Machine-learning estimates, not calculations

Within ML-predicted r2SCAN+rVV10, δ-NbN (100) on a RbIO3 (11-20) substrate (remark: this method failed a lab check: work of separation) is found to have a work of separation of 1.23 J/m².
Within ML-predicted r2SCAN+rVV10, ThCl4 (100) on a Ge2Sb2Te5 (0001) substrate is found to have a work of separation of 0.17 J/m².
Within ML-predicted r2SCAN+rVV10, Pt2Si (112) on a Ti3Se4 (10-10) substrate is found to have a work of separation of 1.75 J/m².
InVO4 (011) on a B6P (0001) substrate was studied in ML-predicted r2SCAN+rVV10, where its work of separation equals 2.83 J/m².
YSi (010) on an YGe3 (001) substrate was studied in ML-predicted r2SCAN+rVV10, where its work of separation equals 1.83 J/m².
Within ML-predicted r2SCAN+rVV10, Zr (10-11) on an AgAlTe2 (101) substrate (remark: this method failed a lab check: work of separation) is found to have a work of separation of 2.09 J/m².
Within ML-predicted r2SCAN+rVV10, RuB2 (100) on a ZrRh3 (111) substrate is found to have a work of separation of 4.43 J/m².
Cmcm ScSi(010) on F-43m GaP(110) was studied in ML-predicted r2SCAN+rVV10 (remark: this method failed a lab check: work of separation), where its work of separation equals 1.63 J/m².